Crystal & Functional & Remark & Formation energy [eV/atom] \\
\hline
Si:H glass (81 at.% Si and 19 at.% H, 2.285 g/cc) & ML-r²SCAN+rVV10 & a learned potential made the glass & 0.25 \\
glassy MoAuCoB (atomic ratio Mo:Au:Co:B = 66:13:8:13) & ML-r2SCAN & a learned potential made the glass & 0.21 \\
Sn$_{25}$Zn$_{8.8}$Ga$_{2.9}$O$_{63.2}$ glass & ML-r²SCAN+rVV10 & a learned potential made the glass & -1.73 \\
Al–La–Si–O–N glass (24.9 at.% Al, 7.5 at.% La, 7.1 at.% Si, 55.6 at.% O and 4.8 at.% N) & ML-r²SCAN+rVV10 & a learned potential made the glass & -3.12 \\
AsBTeSe glass (atomic ratio As:B:Te:Se = 20:25:11:44) & ML-r²SCAN+rVV10 & a learned potential made the glass & -0.16 \\
glassy MgAs (atomic ratio Mg:As = 65:35) & ML-r²SCAN+rVV10 & a learned potential made the glass & -0.48 \\
Si$_{26.5}$Al$_{6}$Ca$_{2.8}$O$_{64.7}$ glass & ML-r²SCAN+rVV10 & a learned potential made the glass & -3.04 \\
AlTeS glass (atomic ratio Al:Te:S = 24:68:8) & ML-r²SCAN+rVV10 & a learned potential made the glass & -0.27 \\
Hf$_{32.2}$La$_{1.3}$O$_{66.4}$ glass & ML-r²SCAN+rVV10 & a learned potential made the glass & -3.74 \\
glassy CuMo (atomic ratio Cu:Mo = 51:49) & ML-r2SCAN & a learned potential made the glass & 0.31 \\
glassy CoFeP (atomic ratio Co:Fe:P = 36:33:31) & ML-r2SCAN & a learned potential made the glass & -0.23 \\
amorphous Si70Fe23P7 oxide & ML-r²SCAN+rVV10 & a learned potential made the glass & -2.77 \\
glassy NiB (atomic ratio Ni:B = 89:11) & ML-r2SCAN & a learned potential made the glass & 0.06 \\
amorphous Bi75Ta20Lu5 oxide & ML-r²SCAN+rVV10 & a learned potential made the glass & -1.89 \\
TaFeH glass (atomic ratio Ta:Fe:H = 54:15:31, 2.353 g/cc) & ML-r²SCAN+rVV10 & a learned potential made the glass & 0.12 \\
amorphous B33Mo52W15 & ML-r2SCAN & a learned potential made the glass & 0.02 \\
amorphous As55Si45 oxide & ML-r²SCAN+rVV10 & a learned potential made the glass & -2.18 \\
amorphous Si26Sn24Ge14Te36 & ML-r²SCAN+rVV10 & a learned potential made the glass & 0.04 \\
Si–Al–O–N glass (21.5 at.% Si, 16.2 at.% Al, 52.3 at.% O and 10 at.% N) & ML-r²SCAN+rVV10 & a learned potential made the glass & -2.69 \\
amorphous Ni63H14Ge11W12 & ML-r2SCAN & a learned potential made the glass & 0.00 \\
Nb$_{18.2}$Zr$_{9.8}$La$_{2.8}$O$_{69.2}$ glass & ML-r²SCAN+rVV10 & a learned potential made the glass & -3.19 \\
AlSiSe glass (atomic ratio Al:Si:Se = 21:39:40) & ML-r²SCAN+rVV10 & a learned potential made the glass & -0.47 \\
PbAsSe glass (atomic ratio Pb:As:Se = 29:11:60) & ML-r²SCAN+rVV10 & a learned potential made the glass & -0.23 \\
Hf$_{14.9}$Zr$_{13.9}$Mg$_{6.8}$O$_{64.4}$ glass & ML-r²SCAN+rVV10 & a learned potential made the glass & -3.59 \\
amorphous Hf45S23Cr16Y16 oxide & ML-r²SCAN+rVV10 & a learned potential made the glass & -3.12 \\
ZrWBN glass (atomic ratio Zr:W:B:N = 50:26:13:11, 2.914 g/cc) & ML-r²SCAN+rVV10 & a learned potential made the glass & -0.11 \\
Ga$_{14.8}$Al$_{12.9}$Hf$_{10.2}$O$_{62}$ glass & ML-r²SCAN+rVV10 & a learned potential made the glass & -2.90 \\
amorphous Zn52In38Ge10 oxide & ML-r²SCAN+rVV10 & a learned potential made the glass & -1.67 \\
glassy FeZrCo (atomic ratio Fe:Zr:Co = 45:28:27) & ML-r2SCAN & a learned potential made the glass & -0.02 \\
P$_{18.2}$Zn$_{7.1}$Y$_{5.7}$Ge$_{2.7}$O$_{66.4}$ glass & ML-r²SCAN+rVV10 & a learned potential made the glass & -2.54 \\
amorphous Al48B34Si18 at 2.527 g/cm³ & ML-r²SCAN+rVV10 & a learned potential made the glass & 0.19 \\
amorphous Zr62Zn28Ga10 oxide & ML-r²SCAN+rVV10 & a learned potential made the glass & -3.07 \\